Crystal	Space group	Case	Method	Remark	Result
Cs$_{2}$HfBr$_{4}$Cl$_{2}$	C2/m	-	ML-r²SCAN+rVV10	-	electron effective mass 1.86 m_e
CaI$_{2}$·8H$_{2}$O($\bar{1}$11) surface	P$\bar{1}$	-	ML-DFT (r2SCAN)	-	ionization potential 6.00 eV
W$_{72}$Lu$_{28}$ metallic glass	-	-	ML-DFT (r2SCAN)	a learned potential made the glass; the modulus is about 15% above a fully relaxed glass's	Young's modulus 127 GPa
SrMnTeSe$_{2}$O$_{6}$	Cmcm	at 300 kelvin	ML-DFT (r2SCAN)	-	isotopically pure lattice thermal conductivity 1.87 W/(m K)
KFeS2	I-42d	(101) surface, from the bulk band edges	ML-DFT (r2SCAN)	-	ionization potential 5.03 eV
K$_{2}$Am$_{3}$Se$_{6}$ (potassium americium selenide)	C2/m	-	ML-DFT (r2SCAN)	-	formation energy -1.72 eV/atom
Pb$_{3}$SnS$_{4}$ (lead tin sulfide)	Pm$\bar{3}$m	interchange of one Pb atom and one Sn atom, charge: 0	ML-r²SCAN+rVV10	-	energy to exchange two nearby atoms -0.14 eV
Y$_{7}$Mo$_{7}$O$_{30}$ (yttrium molybdenum oxide)	R$\bar{3}$	-	ML-PBEsol+U	-	static dielectric constant 25.0
Zr$_{16}$Zn$_{3}$B$_{6}$AsC	P$\bar{3}$1m	-	ML-DFT (r2SCAN)	-	estimated band gap 0.00 eV
ZrGa$_{2}$/ZnS(001) Schottky contact	-	-	ML-r²SCAN with HSE06 band edges	this method failed a lab check	electron barrier 1.01 eV
La2HfVN5	Cmc21	(010) surface, from the bulk band edges	ML-hybrid DFT (HSE06)	-	ionization potential 5.53 eV
Co$_{6}$TeO$_{12}$(201) surface	C2/m	-	ML-DFT (r2SCAN)	-	ionization potential 6.27 eV